Estimates, from a fitted model

Columns: ML-estimated band gap energy [electron volts]; ML-estimated static dielectric constant
KCu2BiO3 | 2.0, 12
CdBiI0.3Cl0.7O2 | 2.8, 19
LiIn3Tl2Se6 | 1.7, 23
GaS2 (P4/nmm) | 2.6, 10
SnAsF | 1.4, 24
ZnTiN2 | 2.5, 19
BaGa2GeSe1.8Te4.2 | 1.2, 14
Ti2SiH8N2F11 | 3.6, 5.1
BaCe0.79Y0.21O2.925 | 3.8, 25
Sb1.99Bi0.01Se3 | 1.1, 90
Mn0.196Sr0.784Fe2.01O4 | 1.8, 17
Sc5CF8 | 1.5, 11
BiAs0.4Sb0.6TeSe2 | 0.32, 180
Ge0.65TePb0.35 | 0.50, 66
BI2O3RbZn2 | 5.3, 5.3
Ta3KSe2O12 | 4.0, 30
Mg0.79Fe0.21O | 3.4, 11
Cs2SnBr3Cl3 | 3.5, 6.7
CrMgO4Y | 3.2, 11
Ge0.22TePb0.78 | 0.30, 320
MnTl2S4 | 1.3, 21
Mg3Sb0.79Sn1.21 | 0.29, 28
CsPbI1.63Br1.37 | 2.1, 19
Rb3Bi2Cl9 | 3.0, 12
C3.9Zr0.1H19Cs19Hg7N4Se19 | 2.1, 9
Cs0.04K0.96CdN3O6 | 3.2, 6.0
CaZrO0.19S2.81 | 2.2, 40
N4Na5Re | 2.3, 9
K2BaNb2O7 | 3.4, 49
Gd0.2O3Y1.8 | 5.7, 13
Bi1.8In0.2Se3 | 0.61, 80
Rb2Sn3(SbO5)2 | 3.3, 14